monoclinic Pd7Se2(100) deposited on post-perovskite CaPtO3(110) by ML-r²SCAN+rVV10 with HSE06 band edges (remark: this method failed a lab check) → electron barrier 2.08 eV
orthorhombic Pd3Te2(010) deposited on cubic YNiBi(110) by ML-r²SCAN+rVV10 with HSE06 band edges (remark: this method failed a lab check) → electron barrier 0.22 eV